# Neural-network predictions for possibly hypothetical materials

ML-r²SCAN+rVV10 run on cubic Sc4Te3Pd5Ru2Au2 (Fm-3m) finished: K0 = 138 GPa
ML-r²SCAN+rVV10 with HSE06 band edges run on P-3m1 ZrS2(0001) on top of Fm-3m ZrO2(110) finished: band offset VBM(ZrS2) − VBM(ZrO2) = -0.34 eV